{"formula": "Pr2Ni2Hg", "sg": "Cmmm", "xc": "ML-r²SCAN", "transverse sound velocity [km/s]": 1.66}
{"formula": "Cr4Ni2GeSi", "sg": "P-4m2", "xc": "ML-r²SCAN", "transverse sound velocity [km/s]": 3.47}
{"formula": "LaNi4Mg5", "sg": "P4/mmm", "xc": "ML-r²SCAN", "transverse sound velocity [km/s]": 2.43}
{"formula": "TiRuF6", "sg": "R-3", "xc": "ML-r2SCAN+U", "transverse sound velocity [km/s]": 2.56}
{"formula": "Ca4GeO", "sg": "P4/mmm", "xc": "ML-r²SCAN", "transverse sound velocity [km/s]": 3.57}
{"formula": "La4AsTe2Se", "sg": "P2/m", "xc": "ML-r2SCAN+rVV10", "transverse sound velocity [km/s]": 2.34}
{"formula": "TiZr7", "sg": "I4/mmm", "xc": "ML-r²SCAN", "transverse sound velocity [km/s]": 2.25}
{"formula": "laurionite (Pb(OH)Cl)", "xc": "ML-r²SCAN", "transverse sound velocity [km/s]": 1.40}
{"formula": "LaTiFe4", "sg": "F-43m", "xc": "ML-r²SCAN", "transverse sound velocity [km/s]": 2.52}
{"formula": "Ti2Au2Sn", "sg": "P4/mbm", "xc": "ML-r²SCAN", "transverse sound velocity [km/s]": 2.10}
{"formula": "CaScNi2Ga", "sg": "Imm2", "xc": "ML-r²SCAN", "transverse sound velocity [km/s]": 2.67}
{"formula": "Se14H20Cl4N2O4U", "sg": "P-1", "xc": "ML-r2SCAN+rVV10", "transverse sound velocity [km/s]": 1.40}
{"formula": "Sr2Cu2In", "sg": "P4/mbm", "xc": "ML-r²SCAN", "transverse sound velocity [km/s]": 1.91}
{"formula": "MgHg4O5", "sg": "P3m1", "xc": "ML-r²SCAN", "transverse sound velocity [km/s]": 1.177}
{"formula": "ordered SrIn0.75Al0.25", "sg": "Pmm2", "xc": "ML-r²SCAN", "transverse sound velocity [km/s]": 2.11}
{"formula": "Zn6TiO8", "sg": "Fm-3m", "xc": "ML-r²SCAN", "transverse sound velocity [km/s]": 3.30}
{"formula": "Ba4Te3F2", "sg": "C2/m", "xc": "ML-r2SCAN+rVV10", "transverse sound velocity [km/s]": 1.81}
{"formula": "K6OF4", "sg": "R-3c", "xc": "ML-r2SCAN+rVV10", "transverse sound velocity [km/s]": 2.55}
{"formula": "Pd7InSi2", "sg": "I4/mmm", "xc": "ML-r²SCAN", "transverse sound velocity [km/s]": 2.39}
{"formula": "SrMg6Zn2", "sg": "P4/mmm", "xc": "ML-r2SCAN+rVV10", "transverse sound velocity [km/s]": 2.53}
{"formula": "YbHgSi", "sg": "P-62m", "xc": "ML-r²SCAN", "transverse sound velocity [km/s]": 1.95}
{"formula": "Mn2Be17", "sg": "R-3m", "xc": "ML-r²SCAN", "transverse sound velocity [km/s]": 6.51}
{"formula": "Sr3Al2O6", "sg": "I4/mmm", "xc": "ML-r²SCAN", "transverse sound velocity [km/s]": 3.98}
{"formula": "Ir8Sn2B3", "sg": "Pmmn", "xc": "ML-r²SCAN", "transverse sound velocity [km/s]": 2.33}
{"formula": "GeGa5", "sg": "P6322", "xc": "ML-r²SCAN", "transverse sound velocity [km/s]": 1.61}
{"formula": "NaSrTiTaN4", "sg": "P4/nmm", "xc": "ML-r²SCAN", "transverse sound velocity [km/s]": 2.95}
{"formula": "Sr6GeSb2As", "sg": "P21/c", "xc": "ML-r2SCAN+rVV10", "transverse sound velocity [km/s]": 1.91}
{"formula": "ErMg2TiSi", "sg": "I4mm", "xc": "ML-r²SCAN", "transverse sound velocity [km/s]": 3.07}
{"formula": "BeGa2FeSb2TeSe7", "sg": "P1", "xc": "ML-r²SCAN", "transverse sound velocity [km/s]": 1.88}
{"formula": "TiSnPoTeO8", "sg": "Cmmm", "xc": "ML-r2SCAN+U", "transverse sound velocity [km/s]": 3.33}
{"formula": "Ru5Si", "sg": "P-62m", "xc": "ML-r²SCAN", "transverse sound velocity [km/s]": 3.61}
{"formula": "Sc3NbAl2C2", "sg": "Imm2", "xc": "ML-r²SCAN", "transverse sound velocity [km/s]": 4.69}